Estimated by a model fitted to DFT

surrogate r2SCAN+rVV10 predicts that Li(110) on OsB2(110) (ruthenium diboride structure) (remark: this method has passed no lab check, and failed one on pairs that react) has an interface separation energy of 2.7 J/m^2.
surrogate r2SCAN+rVV10 gives a film of hexagonal ScB2(0001) on cubic LaTe(100) a work of separation per unit area of 2.7 J/m^2.
surrogate r2SCAN+rVV10 gives Fdd2 Ba3P4(010) on I-42d CuPN2(110) a work of separation per unit area of 1.3 J/m^2.
surrogate r2SCAN+rVV10 predicts that P6222 CrSi2(10-10) on F-43m GaSb(110) has a work of separation per unit area of 2 J/m^2.